Estimates from a network trained on simulations for possibly hypothetical materials:

## monoclinic HfCu₃NiTe₅ in P2/m
ML-r2SCAN meta-GGA results
ΔEf: -0.35 eV atom⁻¹

## K2PbCl4F2 in C2/c
ML-r2SCAN meta-GGA results
ΔEf: -1.91 eV atom⁻¹

## monoclinic CPN₃ in P2₁
ML-r²SCAN+rVV10 results
ΔEf: 0.03 eV atom⁻¹

## monoclinic AuSb₂As in Cm
ML-r2SCAN meta-GGA results
ΔEf: 0.04 eV atom⁻¹

## monoclinic Pt₄Si₉ in C2/m
ML-r2SCAN meta-GGA results
ΔEf: -0.35 eV atom⁻¹

## hexagonal MgHf₃S₆ in P6₃22
ML-r2SCAN meta-GGA results
ΔEf: -1.73 eV atom⁻¹

## LaSc4Au5 in P4/mmm
ML-r²SCAN+rVV10 results
ΔEf: -0.86 eV atom⁻¹

## orthorhombic ZrWSn₂ in Amm2
ML-r2SCAN meta-GGA results
ΔEf: -0.03 eV atom⁻¹

## tetragonal TaAuZn in P4/nmm
ML-r2SCAN meta-GGA results
ΔEf: -0.14 eV atom⁻¹

## orthorhombic SrZnO₂ in Pnma
ML-r2SCAN meta-GGA results
ΔEf: -2.32 eV atom⁻¹

## triclinic Ni₂Cr₃Nb(PO₄)₆ in P1
ML-r²SCAN+U results
ΔEf: -2.37 eV atom⁻¹

## Hf5Ta2W2C9 in P-3m1
ML-r²SCAN+D4 results
ΔEf: -0.78 eV atom⁻¹